Machine-learning estimates, not calculations

a film of RhTe (10-10) (P6₃/mmc) on Pd₄S (100) (P-42₁c) was studied in estimated r2SCAN+rVV10, where its interfacial work of separation equals 2 J/m2.

Within estimated r2SCAN+rVV10, a film of Ta₃B₂ (110) (P4/mbm) on AuSn₄ (001) (Ccce) is found to have an interfacial work of separation of 3.1 J/m2.

a film of Nb₂B₃ (010) (Cmcm) on Sc₂C (01-11) (P-3m1) was studied in estimated r2SCAN+rVV10, where its interfacial work of separation equals 4.1 J/m2.

AgMg (110) in contact with MoSi-ended Mo₃Si (001) was studied in estimated r2SCAN+rVV10 (remark: this method has passed no lab check, and failed one on pairs that react), where its interfacial work of separation equals 2.5 J/m2.